Estimated by a model fitted to DFT

ML-predicted r2SCAN+rVV10 gives the tetragonal MgSiAs2 (100)/cubic ZnS (110) interface a work of separation of 0.7 J/m².

ML-predicted r2SCAN+rVV10 predicts that the monoclinic Ir4Si5 (001)/hexagonal LaZn5 (0001) interface has a work of separation of 2.75 J/m².

ML-predicted r2SCAN+rVV10 gives the trigonal Li2ZrF6 (10-10)/rhombohedral InF3 (0001) interface a work of separation of 0.44 J/m².

ML-predicted r2SCAN+rVV10 gives the cubic MgS (100)/zinc-blende BN (100) interface a work of separation of 2.16 J/m².

ML-predicted r2SCAN+rVV10 gives the orthorhombic PtSi (011)/NaCl-type KH (100) interface (remark: this method failed a lab check: work of separation) a work of separation of 1 J/m².

ML-predicted r2SCAN+rVV10 gives the MgCu2-type HfMo2 (100)/trigonal CaMg2As2 (0001) interface (remark: this method failed a lab check: work of separation) a work of separation of 2.38 J/m².

ML-predicted r2SCAN+rVV10 gives a Pd (001) coating on NaTaO3 (001) (remark: this method failed a lab check: a work of adhesion's change between two substrates) a work of separation of 1.1 J/m².

ML-predicted r2SCAN+rVV10 predicts that Fm-3m YH2(111) on Cmcm FeAl6(001) has a work of separation of 1.72 J/m².

ML-predicted r2SCAN+rVV10 predicts that the trigonal PtSe2 (0001)/rhombohedral TlSbTe2 (0001) interface (remark: this method failed a lab check: work of separation) has a work of separation of 0.27 J/m².

ML-predicted r2SCAN+rVV10 gives the trigonal Se (10-10)/NaCl-type KH (110) interface a work of separation of 0.77 J/m².

ML-predicted r2SCAN+rVV10 predicts that the tetragonal MoSi2 (101)/monoclinic CuAl (11-2) interface has a work of separation of 2.99 J/m².

ML-predicted r2SCAN+rVV10 predicts that the inverse perovskite Ti3InN (100)/loellingite FeAs2 (101) interface (remark: this method failed a lab check: work of separation) has a work of separation of 3.28 J/m².

ML-predicted r2SCAN+rVV10 gives the hexagonal YSi2 (10-10)/cubic LaMg2 (110) interface a work of separation of 2.24 J/m².

ML-predicted r2SCAN+rVV10 gives the CdI2-type PdTe2 (0001)/face-centered cubic Al (100) interface a work of separation of 1.09 J/m².

ML-predicted r2SCAN+rVV10 gives the hexagonal ScTe (10-10)/body-centered cubic Mo (110) interface a work of separation of 1.53 J/m².

ML-predicted r2SCAN+rVV10 gives Ag(001) on Sr-ended SrZrO3(101) (orthorhombic perovskite structure) (remark: this method failed a lab check: a work of adhesion's change between two substrates) a work of separation of 0.74 J/m².

ML-predicted r2SCAN+rVV10 predicts that the hexagonal Ru (0001)/orthorhombic LaInO3 (110) interface (remark: this method failed a lab check: work of separation) has a work of separation of 1.69 J/m².

ML-predicted r2SCAN+rVV10 gives the cubic MgPd (111)/rhombohedral YI3 (0001) interface (remark: this method failed a lab check: work of separation) a work of separation of 0.57 J/m².

ML-predicted r2SCAN+rVV10 predicts that the CuAu-type NbIr (110)/tetragonal Sn (101) interface has a work of separation of 3.06 J/m².

ML-predicted r2SCAN+rVV10 gives the cubic Laves phase PrMg2 (111)/rutile-type RuO2 (101) interface a work of separation of 4.84 J/m².

ML-predicted r2SCAN+rVV10 predicts that the orthorhombic Pb2OClF (001)/tetragonal ZnGeAs2 (101) interface has a work of separation of 0.54 J/m².

ML-predicted r2SCAN+rVV10 predicts that the cubic ScPt3 (100)/NaCl-type LiI (100) interface (remark: this method failed a lab check: work of separation) has a work of separation of 0.92 J/m².

ML-predicted r2SCAN+rVV10 predicts that a Be (0001) coating on MgB2 (10−11) (remark: this method has passed no lab check, and failed one on pairs that react) has a work of separation of 2.6 J/m².

ML-predicted r2SCAN+rVV10 gives the zircon-type ZrSiO4 (110)/tetragonal RbN3 (001) interface a work of separation of 0.61 J/m².